{"compound": "Ni3BiN", "space_group": "P4/nmm", "system": "neutral N vacancy, N-rich", "method": "ML-r2SCAN meta-GGA", "formation enthalpy [eV]": 0.45}
{"compound": "Rb2PbS2", "space_group": "Ibam", "system": "(211) surface", "method": "ML-r2SCAN meta-GGA", "γ_surf [J m-2]": 0.20}
{"compound": "orthorhombic ScTaSn4Pd12", "space_group": "Pmmn, orthorhombic", "method": "ML-r2SCAN meta-GGA", "enthalpy of formation [eV per atom]": -0.57}
{"compound": "3C-SiC(001) with a Zr5Si3 overlayer", "method": "ML-r2SCAN meta-GGA", "interfacial energy σ [J m-2]": 1.99}
{"compound": "orthorhombic Mg2SbN3", "space_group": "Cmc21, orthorhombic", "system": "vanadium dopant on a magnesium site", "method": "ML-r2SCAN with HSE06 band edges", "remark": "further charges may be stable", "ε(0/1+) − E_v [eV]": 2.63}
{"compound": "orthorhombic Sc4PAs3", "space_group": "Cmmm, orthorhombic", "method": "ML-HSE06 hybrid DFT", "predicted band gap [eV]": 0.00}
{"compound": "monoclinic Sc2Rh3Al9", "space_group": "C2/c, monoclinic", "method": "ML-r2SCAN meta-GGA", "enthalpy of formation [eV per atom]": -0.86}
{"compound": "Pd2O3", "space_group": "P2/m", "system": "(20-1) surface", "method": "an ML model of the study of adsorption in HSE06+D4 (starting from r2SCAN's structures)", "energy of adsorption of CO from the D4-corrected HSE06 hybrid functional [eV]": -1.57}
{"compound": "junction between Ba0.5Sr0.5Hf0.5Sn0.5O3 and BaSnO3, (001) orientation, at the in-plane lattice constant of PbZr0.5Hf0.5O3", "method": "an ML model of a dielectric-dependent hybrid + SOC", "remark": "this method failed a lab check", "band offset CBM(BaSnO3) − CBM(Ba0.5Sr0.5Hf0.5Sn0.5O3) [eV]": -3.56}
{"compound": "trigonal yttrium oxide carbodiimide", "space_group": "P-3m1, trigonal", "method": "ML-r2SCAN meta-GGA", "total (electronic + ionic) dielectric constant": 10.6}
{"compound": "tetragonal TiTcIrO6", "space_group": "P42/mnm, tetragonal", "method": "ML-r2SCAN meta-GGA", "enthalpy of formation [eV per atom]": -1.94}
{"compound": "tetragonal Sr6Nb3In9FeHg3 (001)", "space_group": "P4/mmm, tetragonal", "method": "ML-DFT (PBEsol)", "γ_surf [J m-2]": 0.66}